Surrogate-model predictions

Within ML-predicted HSE06, C on Al's site next to interstitial Cu in alpha-Al2O3 (space group R-3c) (remark: shallow levels aren't counted) is found to have a transition level ε(+4/+3) measured from the VBM of 0.51 eV.
Within ML-predicted HSE06, a nearest-neighbor O_Si–S_Ge pair in zinc blende SiGe (ordered alloy) (remark: shallow levels aren't counted) is found to have an acceptor ionization energy (0/−1) of 1.04 eV.
A nearest-neighbor F_O–Na_i pair in polar orthorhombic HfO2 (space group Pca21) was studied in surrogate HSE06 (remark: shallow levels aren't counted), where its transition level ε(0/−2) measured from the VBM equals 5.49 eV.
Within ML-predicted HSE06, a nearest-neighbor V_Si–N_i pair in Si (remark: shallow levels aren't counted) is found to have a transition level ε(+1/0) measured from the VBM of 0.29 eV.
A nearest-neighbor Ag_Zr–P_O pair in monoclinic ZrO2 was studied in ML-estimated HSE06 (remark: shallow levels aren't counted), where its transition level ε(+2/0) measured from the VBM equals 2.69 eV.
Within ML-predicted HSE06, C on Sb's site next to a vacancy of Sb in zinc-blende GaSb (space group F-43m) (remark: shallow levels aren't counted) is found to have a transition level ε(0/−2) measured from the VBM of 0.6 eV.
A nearest-neighbor Cd_W–Te_S pair in 2H-WS2 was studied in ML-predicted HSE06 (remark: shallow levels aren't counted), where its transition level ε(−1/−2) measured from the VBM equals 0.87 eV.
Within ML-predicted HSE06, a nearest-neighbor As_N–C_N pair in AlN (remark: shallow levels aren't counted) is found to have a transition level ε(+1/0) measured from the VBM of 1.9 eV.
A nearest-neighbor N_O–Nb_Si pair in α-quartz SiO2 (space group P3221) was studied in surrogate HSE06 (remark: shallow levels aren't counted), where its transition level ε(+1/0) measured from the VBM equals 1.72 eV.
Within surrogate HSE06, a nearest-neighbor Be_B–O_i pair in h-BN (remark: shallow levels aren't counted) is found to have an acceptor ionization energy (0/−1) of 1.84 eV.
Within estimated HSE06, a nearest-neighbor As_O–Ga_Mg pair in MgO (remark: shallow levels aren't counted) is found to have a transition level ε(+1/0) measured from the VBM of 2.36 eV.
A nearest-neighbor F_N–Ga_i pair in GaN was studied in ML-estimated HSE06 (remark: shallow levels aren't counted), where its transition level ε(+3/+1) measured from the VBM equals 1.95 eV.
S on As's site next to interstitial K in zinc-blende GaAs (space group F-43m) was studied in ML-predicted HSE06 (remark: shallow levels aren't counted), where its transition level ε(+2/0) measured from the VBM equals 1.14 eV.
Within surrogate HSE06, Se on O's site next to Zr on Ge's site in rutile GeO2 (space group P42/mnm) (remark: shallow levels aren't counted) is found to have a transition level ε(+2/+1) measured from the VBM of 0.89 eV.
Within surrogate HSE06, a nearest-neighbor B_Ti–W_Ti pair in rutile TiO2 (remark: shallow levels aren't counted) is found to have a transition level ε(+1/0) measured from the VBM of 2.78 eV.
Within ML-estimated HSE06, a nearest-neighbor O_P–Li_i pair in GaP (remark: shallow levels aren't counted) is found to have a transition level ε(+2/0) measured from the VBM of 0.82 eV.
Within ML-HSE06, a complex of a Zn dopant on a B site and a B vacancy in cubic boron monoarsenide (space group F-43m) (remark: shallow levels aren't counted) is found to have a transition level ε(−1/−2) measured from the VBM of 1.07 eV.
Within estimated HSE06, Al on La's site next to C on O's site in hexagonal La2O3 (space group P-3m1) (remark: shallow levels aren't counted) is found to have a transition level ε(+6/+4) measured from the VBM of 2.39 eV.
Within ML-estimated HSE06, a nearest-neighbor As_N–Hf_Si pair in beta-Si3N4 (remark: shallow levels aren't counted) is found to have a transition level ε(+3/+2) measured from the VBM of 0.49 eV.
Mo on Si's site next to vanadium (V, which isn't a vacancy) on Si's site in 4H-SiC (space group P63mc) was studied in ML-predicted HSE06 (remark: shallow levels aren't counted), where its transition level ε(+3/+2) measured from the VBM equals 0.08 eV.
Within surrogate HSE06, F on O's site next to Na on Cu's site in Cu2O (space group Pn-3m) (remark: shallow levels aren't counted) is found to have an acceptor ionization energy (0/−1) of 1.07 eV.
Within estimated HSE06, a nearest-neighbor Br_O–N_i pair in rhombohedral perovskite AlLaO3 (remark: shallow levels aren't counted) is found to have a transition level ε(+3/+2) measured from the VBM of 1.22 eV.
Within estimated HSE06, a pair made of a substitutional B impurity at the Zr site and a vanadium interstitial defect in zircon-type ZrSiO4 (remark: shallow levels aren't counted) is found to have an acceptor ionization energy (0/−1) of 5.12 eV.
Interstitial Be next to interstitial H in ZnTe (space group F-43m) was studied in ML-HSE06 (remark: shallow levels aren't counted), where its transition level ε(+3/+1) measured from the VBM equals 0.14 eV.
A nearest-neighbor Al_Zr–Se_O pair in ZrHfO4 (space group Pc) (ordered alloy) was studied in surrogate HSE06 (remark: shallow levels aren't counted), where its transition level ε(+1/−1) measured from the VBM equals 2.19 eV.
Cl on P's site next to interstitial H in zinc-blende InP (space group F-43m) was studied in ML-predicted HSE06 (remark: shallow levels aren't counted), where its transition level ε(+3/+1) measured from the VBM equals 0.36 eV.
Within ML-HSE06, Ca on Y's site next to interstitial Co in cubic Y2O3 (space group Ia-3) (remark: shallow levels aren't counted) is found to have an acceptor ionization energy (0/−1) of 4.56 eV.
Within ML-predicted HSE06, C on Ce's site next to Sc on Ce's site in ceria (CeO2) (space group Fm-3m) (remark: shallow levels aren't counted) is found to have a transition level ε(+1/0) measured from the VBM of 1.05 eV.
Within ML-predicted HSE06, a nearest-neighbor Ga_O–Lu_Sc pair in cubic Sc2O3 (remark: shallow levels aren't counted) is found to have a transition level ε(−2/−3) measured from the VBM of 5.23 eV.
A nearest-neighbor Cu_Al–Si_Al pair in AlAs was studied in ML-HSE06 (remark: shallow levels aren't counted), where its acceptor ionization energy (0/−1) equals 0.67 eV.
A nearest-neighbor Y_Zn–Na_i pair in ZnSe was studied in surrogate HSE06 (remark: shallow levels aren't counted), where its transition level ε(+2/0) measured from the VBM equals 2.31 eV.
A nearest-neighbor Cu_In–Ga_In pair in bixbyite In2O3 was studied in ML-estimated HSE06 (remark: shallow levels aren't counted), where its transition level ε(−1/−2) measured from the VBM equals 1.9 eV.